ML-DFT (r2SCAN) predicts that Ga1 Na1 P1 (space group C2/c) (at T = 300 K) has a lattice thermal conductivity of 4 W/(m K). ML-DFT (r2SCAN) predicts that As3 Ca1 O19 Sc2 Y2 Zr3 (space group P-1) (at T = 300 K) has a lattice thermal conductivity of 2.5 W/(m K). ML-DFT (r2SCAN) predicts that Ba1 O6 Pd1 Se1 (space group P-31c) (at T = 300 K) has a lattice thermal conductivity of 8 W/(m K). ML-DFT (r2SCAN) gives Y2Li2SeS3 (space group Cm) (at 300 K) a lattice thermal conductivity of 4 W/(m K). ML-r2SCAN+U predicts that Sn4Mn3O10 (space group Cmce) (at 300 K) has a lattice thermal conductivity of 4 W/(m K). ML-DFT (r2SCAN) gives Hg3 Mg1 Se4 (space group I-42m) (at T = 300 K) a lattice thermal conductivity of 0.4 W/(m K). ML-r2SCAN+U gives O6 S2 Sr1 V1 (space group C2/c) (at T = 300 K) a lattice thermal conductivity of 2.3 W/(m K). ML-DFT (r2SCAN) predicts that Ge1 Mg1 O6 S1 (space group P-31c) (at T = 300 K) has a lattice thermal conductivity of 15 W/(m K). ML-DFT (r2SCAN) gives Lu3NiGaS7 (space group P63) (at 300 K) a lattice thermal conductivity of 1.9 W/(m K). ML-DFT (r2SCAN) predicts that Ga1 O4 Rb1 Sc1 (space group Pc) (at T = 300 K) has a lattice thermal conductivity of 2.1 W/(m K). ML-r2SCAN+U gives C1 O9 P2 V2 (space group Pnma) (at T = 300 K) a lattice thermal conductivity of 3.4 W/(m K). ML-DFT (r2SCAN) gives As3 Hf2 K1 O12 (space group R-3c) (at T = 300 K) a lattice thermal conductivity of 1.1 W/(m K).